Machine-learning estimates, not calculations

ZrSiS(001) deposited on t-ZrO2(100) by estimated r²SCAN+rVV10 (remark: this method failed a lab check: work of separation) → W_sep 0.8 J/m2
MoN(10-10) deposited on KCuO2(010) by estimated r²SCAN+rVV10 (remark: this method failed a lab check: work of separation) → W_sep 0.38 J/m2